Neural-network predictions for real and hypothetical materials:

At the ML-DFT (r2SCAN) level, Sr4V6InPd10 in Cmmm, #65 shows a Drude plasma energy ħΩ_p of 2.0 eV.
According to ML-DFT (r2SCAN), Ac3GaTe6 in P21212, #18 has a clamped-ion permittivity ε_∞ computed with the r2SCAN functional of 9.